crystal; symmetry; theory; estimated band gap [eV]
Ca5Ta4O15; P-3m1; ML-HSE06; 4.62
NiGaTe; P21/c; ML-HSE06+D3; 0.04
GaTeF; R32, no. 155; ML-HSE06+D3; 2.79
PbK₄SiSe₆; P1̄, no. 2; ML-HSE06; 1.95
Pb₈Te₅Ti₃O₂₄; Pm, no. 6; ML-G0W0 with spin-orbit coupling; 3.37
Na4LiH5; Immm; ML-HSE06; 4.65
Ca₂NaKS₃; R3m, no. 160; ML-HSE06; 3.74
KBa₄As₃O₁₂; Pnnm, no. 58; ML-HSE06; 5.63
SnCu₂BaS₄; I4̄2m, no. 121; ML-HSE06; 1.67
C11H21AlO6; P-1; ML-HSE06; 5.82
Au₃HfCeLiO₆; P1, no. 1; ML-HSE06; 1.85
Bi₂Zn₃; P3̄m1, no. 164; ML-HSE06; 0.00